| crystal | theory | remark | energy of formation per atom [eV atom⁻¹] |
|---|---|---|---|
| amorphous Se0.75Sb0.14Ge0.11 | ML-r²SCAN+D3 | a learned potential made the glass | -0.1 |
| amorphous Si22S72Te6 | ML-r²SCAN+D3 | a learned potential made the glass | -0.4 |
| amorphous Ge0.84Y0.09Sc0.07O1.92 | ML-DFT (r2SCAN) | a learned potential made the glass | -2.3 |
| amorphous Si66Sc21Ti13 oxynitride with 19% N | ML-DFT (r2SCAN) | a learned potential made the glass | -2.7 |
| amorphous aluminum silicon lanthanum oxynitride (Si/(Al+Si+La) = 0.28, La/(Al+Si+La) = 0.25, N/(N+O) = 0.34) | ML-DFT (r2SCAN) | a learned potential made the glass | -2.6 |
| amorphous As21Se48S31 | ML-r²SCAN+D3 | a learned potential made the glass | 0.0 |
| amorphous Te0.85Sb0.1Si0.05 | ML-r²SCAN+D3 | a learned potential made the glass | 0.1 |
| amorphous S0.74Ge0.17Sb0.09 | ML-r²SCAN+D3 | a learned potential made the glass | -0.2 |
| amorphous La64Si31Sc5 oxide | ML-DFT (r2SCAN) | a learned potential made the glass | -3.5 |
| amorphous Te0.38Se0.25Ge0.22Si0.15 | ML-r²SCAN+D3 | a learned potential made the glass | -0.1 |
| amorphous Se0.48As0.28Ga0.24 | ML-r²SCAN+D3 | a learned potential made the glass | -0.3 |
| amorphous S0.67Ga0.33 | ML-r²SCAN+D3 | a learned potential made the glass | -0.5 |